## Pd5Si2 (C2/c)
ML-r2SCAN results
Im ε_inter at ħω = 3 eV: 10.7

## Pd5SnBi2 (Pbam)
ML-r2SCAN+rVV10 results
Im ε_inter at ħω = 3 eV: 10.5

## Sr3Mn4Mo2C6 (P-1)
ML-r2SCAN results
Im ε_inter at ħω = 3 eV: 9.7

## Ti4Ni2S (Fd-3m)
ML-r2SCAN results
Im ε_inter at ħω = 3 eV: 19.6

## La3MgO (Pmmm)
ML-r2SCAN+rVV10 results
Im ε_inter at ħω = 3 eV: 5.97

## ScPdAg (P-62m)
ML-r2SCAN results
Im ε_inter at ħω = 3 eV: 11.6

## Nd2PdO4 (I4/mmm)
ML-r2SCAN results
Im ε_inter at ħω = 3 eV: 1.19

## La3Zn2Pd2Pt4 (P6/mmm)
ML-r2SCAN results
Im ε_inter at ħω = 3 eV: 15.0

## ZrTi6GeMoC2 (P-6m2)
ML-r2SCAN results
Im ε_inter at ħω = 3 eV: 17.0

## ScAl3B (Pm-3m)
ML-r2SCAN results
Im ε_inter at ħω = 3 eV: 17.6

## Zr3Mo6Pd5Ru3Pt3 (F-43m)
ML-r2SCAN results
Im ε_inter at ħω = 3 eV: 24.6

## Al2ZnGa4Bi2 (Pmn2_1)
ML-r2SCAN results
Im ε_inter at ħω = 3 eV: 13.5

## ScAu6In (C2/m)
ML-r2SCAN results
Im ε_inter at ħω = 3 eV: 11.9

## Y4Ga2Au5 (P2/m)
ML-r2SCAN results
Im ε_inter at ħω = 3 eV: 8.9

## Ga2Ni2Ag2Pd9Rh (Pmm2)
ML-r2SCAN results
Im ε_inter at ħω = 3 eV: 11.0

## Nb3Zn2Fe3Cu2Ir6 (Pmmm)
ML-r2SCAN results
Im ε_inter at ħω = 3 eV: 25.0